Estimates from a network trained on simulations for possibly hypothetical materials:

When Al₂BaCu₂HfSe₈ (P1) is calculated with ML-HSE, the electronic part of the relative permittivity (εel) is 6.70.